ML estimates for known or invented materials (not first-principles results)

We ran ML-r2SCAN on laurionite-type barium hydroxide iodide and found that its electron polaron mass is 0.77 m_0.
We ran ML-r2SCAN on CaPtTeO6 (P312) and found that its electron polaron mass is 5.3 m_0.
We ran ML-r2SCAN on La3CuGeSe7 (P63) and found that its electron polaron mass is 0.87 m_0.
We ran ML-r2SCAN on Ag2CdSiO2S2 (Fmm2) and found that its electron polaron mass is 0.334 m_0.
When Ra4InNbO8 (Cmmm) is calculated with ML-r2SCAN, the electron polaron mass is 2.31 m_0.
We ran ML-r2SCAN on SrTb2Se4 (Pnma) and found that its electron polaron mass is 0.70 m_0.
When Cs5Mg3V2Se9 (C2) is calculated with ML-r2SCAN, the electron polaron mass is 4.1 m_0.
When CuZnGaS3 (Cm) is calculated with ML-r2SCAN, the electron polaron mass is 0.199 m_0.
When Li3NbTePo3 (R3m) is calculated with ML-r2SCAN, the electron polaron mass is 1.26 m_0.
We ran ML-r2SCAN+rVV10 and r2SCAN on AgTlGeTe4 (P-1) and found that its electron polaron mass is 0.404 m_0.
When MgY2O4 (R3m) is calculated with ML-r2SCAN, the electron polaron mass is 0.97 m_0.
We ran ML-r2SCAN+rVV10 and r2SCAN on K2VSbSe2S3 (P21) and found that its electron polaron mass is 4.7 m_0.
When CaAg2TiS4 (I222) is calculated with ML-r2SCAN, the electron polaron mass is 1.23 m_0.
When Ba3GeAs3 (Cmce) is calculated with ML-r2SCAN+rVV10 and r2SCAN, the electron polaron mass is 0.85 m_0.
We ran ML-r2SCAN+rVV10 and r2SCAN on InAl4As5 (C2221) and found that its electron polaron mass is 0.292 m_0.
We ran ML-r2SCAN+rVV10 and r2SCAN on BiGaS3 (P21/m) and found that its electron polaron mass is 0.53 m_0.